Q: What does ML-DFT (r2SCAN) give for Mn16Cu3Ru6Pt3 in P4/m?
A: The plasmonic quality −ε1/ε2 at 633 nm is 0.04.